Formula  Space group  System  Theory  Remark  ε(0/−1) − Ev [eV]
Be3MgS4  R3m  V_S defect  ML-r2SCAN with HSE06 band edges  further charges may be stable  3.59
Ga2ZnSiN4  I-42m  Ga_Si defect  ML-r2SCAN with HSE06 band edges  further charges may be stable  0.67
TaCa2N3  C2/c  V_N defect  ML-DD-RSH-CAM  further charges may be stable  3.39
SnBeP2  I-42d  Cr_Sn defect  ML-hybrid DFT (HSE06)  further charges may be stable  0.63